# Approximate values from a learned model for possibly hypothetical materials

ML-r2SCAN predicts that Co$_{4}$Hf$_{5}$Hg in P4/mmm, #123 has an energy of the lowest plasmon mode of 15.3 eV.
ML-r2SCAN+U+rVV10 predicts that GeCl$_{2}$ (germanium dichloride) in P$\bar{3}$m1, #164 has an ab-plane effective electron mass of 0.30 m₀.
ML-r2SCAN + SOC gives Ag$_{2}$As$_{2}$O$_{8}$Zr in P$\bar{3}$, #147 an E$_{g}$ (r2SCAN+SOC) of 2.85 eV.
ML-r2SCAN predicts that Cu$_{2}$Ga$_{2}$LaY$_{2}$ in R$\bar{3}$m, #166 has a L* of 77.2.
ML-r2SCAN gives Gd3NiGa2O8 in P-1 a B/G of 2.38.
ML-r2SCAN predicts that Au$_{2}$GaHf$_{2}$ in Cmmm, #65 has a formation energy with SOC of -0.51 eV per atom.
ML-r2SCAN+U predicts that Ge$_{3}$In$_{4}$MgO$_{12}$ in Im$\bar{3}$m, #229 has an elastic anisotropy index Aᵁ of 0.30.
ML-r2SCAN gives Au$_{16}$Bi$_{6}$Pm$_{6}$Pt$_{3}$Sn$_{6}$ in C2/m, #12 an absorptive part ε$_{2}$ of the complex permittivity for 633 nm light of 21.7.
ML-r2SCAN+rVV10 predicts that C20H20PdF6N4P in I-4 has an effective mass of electrons along the crystallographic c axis of 9.4 m₀.
ML-r2SCAN+U+rVV10 gives C$_{2}$H$_{12}$Fe$_{2}$S$_{2}$O$_{10}$P$_{2}$ in P2$_{1}$/c, #14 a d ln M/d ln V of 0.02.
ML-r2SCAN+U and HSE06 gives CaMn2TeO4 in C2 an ε$_{ionic}$ of 8.0.
ML-r2SCAN gives Mg$_{8}$Pt$_{5}$Y$_{5}$ in Pmma, #51 a second-order elastic constant C$_{13}$ of 57 GPa.